Neural-network predictions:

Within ML-r2SCAN+rVV10, Ti0.51Zn0.49O1.51 glass (remark: a learned potential made the glass) is found to have a density of 4.68 g/cm^3.

Within ML-r2SCAN+rVV10, TiBaOxNy glass (Ti:Ba = 73:27, O:N = 66:34) (remark: a learned potential made the glass) is found to have a density of 4.52 g/cm^3.

Within ML-r2SCAN+rVV10, amorphous Ti61B32Bi7 oxide (remark: a learned potential made the glass) is found to have a density of 3.83 g/cm^3.

Within ML-r2SCAN+rVV10, Se86Te8Ti6 glass (remark: a learned potential made the glass) is found to have a density of 4.37 g/cm^3.

Within ML-r2SCAN+rVV10, amorphous Hf59Ta34Y7 oxide (remark: a learned potential made the glass) is found to have a density of 8.69 g/cm^3.

Within ML-r2SCAN+rVV10, Ti0.48Bi0.26Ga0.26O1.74 glass (remark: a learned potential made the glass) is found to have a density of 5.76 g/cm^3.

amorphous Zr43Hf24Cr21Ti12 oxide was studied in ML-r2SCAN+rVV10 (remark: a learned potential made the glass), where its density equals 6.05 g/cm^3.

Ta0.47Ga0.2Sr0.18Ge0.15O1.955 glass was studied in ML-r2SCAN+rVV10 (remark: a learned potential made the glass), where its density equals 6.28 g/cm^3.

Within ML-r²SCAN, glassy B17Co74Ti9 (remark: a learned potential made the glass) is found to have a density of 8.00 g/cm^3.

In0.49Ga0.32Zn0.19O1.405 glass was studied in ML-r2SCAN+rVV10 (remark: a learned potential made the glass), where its density equals 6.19 g/cm^3.

Within ML-r2SCAN+rVV10, amorphous In64Sn25Zn11 oxide (remark: a learned potential made the glass) is found to have a density of 6.72 g/cm^3.

Within ML-r2SCAN+rVV10, HfZrYOxNy glass (Hf:Zr:Y = 76:17:7, O:N = 77:23) (remark: a learned potential made the glass) is found to have a density of 8.77 g/cm^3.

Within ML-r2SCAN+rVV10, Al0.37La0.26Hf0.26Zr0.11O1.685 glass (remark: a learned potential made the glass) is found to have a density of 6.11 g/cm^3.

amorphous Ni80La8P7Al5 oxide was studied in ML-r2SCAN+rVV10 (remark: a learned potential made the glass), where its density equals 5.33 g/cm^3.

amorphous Ge16Si84 was studied in ML-r2SCAN+rVV10 (remark: a learned potential made the glass), where its density equals 3.90 g/cm^3.

Ge29Sb9Si10Te52 glass was studied in ML-r2SCAN+rVV10 (remark: a learned potential made the glass), where its density equals 5.23 g/cm^3.